ML-r2SCAN+rVV10 with HSE06 band edges predicts that the cubic SnTe(110)/rhombohedral WS₂(0001) heterojunction has a conduction band offset of SnTe with respect to WS₂ of -0.2 eV.
ML-r2SCAN+rVV10 with HSE06 band edges predicts that the trigonal Sm₂O₂S(0001)/rhombohedral YOF(0001) heterojunction (remark: 4f levels left out) has a conduction band offset of Sm₂O₂S with respect to YOF of -1.2 eV.
ML-r2SCAN+rVV10 with HSE06 band edges predicts that the cubic CdTe(110)/orthorhombic Sr₂Ta₂O₇(010) heterojunction has a conduction band offset of CdTe with respect to Sr₂Ta₂O₇ of -0.6 eV.
ML-r2SCAN+rVV10 with HSE06 band edges gives the tetragonal NiF₂(100)/cubic ZnS(110) heterojunction a conduction band offset of NiF₂ with respect to ZnS of 0.5 eV.
ML-r2SCAN+rVV10 with HSE06 band edges gives F-43m ScPdSb(110) on Pm-3m CsPbCl3(110) a conduction band offset of ScPdSb with respect to CsPbCl₃ of 0.3 eV.
ML-r2SCAN+rVV10 with HSE06 band edges predicts that the cubic OsSi(110)/rhombohedral RbPrSe₂(101̄4) heterojunction, fit 2 (remark: 4f levels left out) has a conduction band offset of OsSi with respect to RbPrSe₂ of -0.3 eV.
ML-r2SCAN+rVV10 with HSE06 band edges gives the monoclinic ZnV₂O₆(001)/tetragonal InGaAs₂(001) [zincblende (100)] heterojunction, fit 4 a conduction band offset of ZnV₂O₆ with respect to InGaAs₂ of 0.1 eV.
ML-r2SCAN+rVV10 with HSE06 band edges gives the rhombohedral AlF₃(112̄0)/orthorhombic Te₂SO₇(010) heterojunction a conduction band offset of AlF₃ with respect to Te₂SO₇ of 3.6 eV.
ML-r2SCAN+rVV10 with HSE06 band edges gives the cubic Bi₁₂GeO₂₀(100)/SiO₂(110) (I4̄2d) heterojunction a conduction band offset of Bi₁₂GeO₂₀ with respect to SiO₂ of -2.5 eV.
ML-r2SCAN+rVV10 with HSE06 band edges predicts that the hexagonal ZnO(101̄0)/tetragonal YVO₄(100) heterojunction has a conduction band offset of ZnO with respect to YVO₄ of -0.6 eV.
ML-r2SCAN+rVV10 with HSE06 band edges predicts that the trigonal La₂O₂Se(0001)/tetragonal BaTe₂(112) heterojunction has a conduction band offset of La₂O₂Se with respect to BaTe₂ of 1.0 eV.
ML-r2SCAN+rVV10 with HSE06 band edges predicts that F-43m GaAs(100) on R-3m RbNdO2(0001) (remark: 4f levels left out) has a conduction band offset of GaAs with respect to RbNdO₂ of -3.8 eV.
ML-r2SCAN+rVV10 with HSE06 band edges predicts that the cubic CdSe(110)/tetragonal CuGaSe₂(101) heterojunction has a conduction band offset of CdSe with respect to CuGaSe₂ of -0.6 eV.
ML-r2SCAN+rVV10 with HSE06 band edges gives the cubic InSb(100)/orthorhombic Ca₂SnO₄(010) heterojunction a conduction band offset of InSb with respect to Ca₂SnO₄ of -1.3 eV.
ML-r2SCAN+rVV10 with HSE06 band edges predicts that the cubic MgO(100)/rhombohedral InBO₃(101̄4) heterojunction has a conduction band offset of MgO with respect to InBO₃ of 2.8 eV.
ML-r2SCAN+rVV10 with HSE06 band edges predicts that the rhombohedral RbSmO₂(101̄4)/tetragonal LaOF(101) heterojunction (remark: 4f levels left out) has a conduction band offset of RbSmO₂ with respect to LaOF of -0.8 eV.